ML estimates (not first-principles results).

We ran ML-r2SCAN meta-GGA on BiCa on amorphous HfO2 (remark: a learned potential made the glass; this method failed a lab check) and found that its gate electrode EWF is 3.4 eV.

We ran ML-r2SCAN with HSE06 band edges on the La_Sr defect in SrCuSF (P4/nmm, #129) (under the most favorable growth conditions for the defect) (remark: further charges may be stable) and found that its E_form (EF at midgap) is 0.9 eV.

We ran ML-HSE06+SOC on the InAsP (93.75% P)–InAlSb (18.75% In) heterointerface grown on InAs(110) (remark: this method failed a lab check) and found that its CBM of In0.1875Al0.8125Sb relative to InAs0.0625P0.9375 is 1.0 eV.

We ran ML-r2SCAN+rVV10 with HSE06 band edges on Pb (111) in contact with ThO2 (111) and found that its ΦBn is 2.5 eV.

When TiCuIn (P6_3/mmc, #194) is calculated with ML-r2SCAN meta-GGA, the modulus of elasticity in shear is 58 GPa.

We ran ML-r2SCAN+rVV10 on ordered KAlTe1.5S0.5 (C2, #5) and found that its estimated band gap Eg is 2.8 eV.

We ran ML-r2SCAN meta-GGA on a (201)-oriented surface of Ca3MgPd4 (P4/mmm, #123) and found that its surface formation energy is 0.9 J/m².

When the (321) surface of TaIn4 (Im-3m) is calculated with ML-r2SCAN meta-GGA, the E_vac − EF is 4.1 eV.